Q: What does ML-r2SCAN give for cubic LaCuZn₂ (F4̄3m)?
A: The predicted E_gap is 0.00 eV.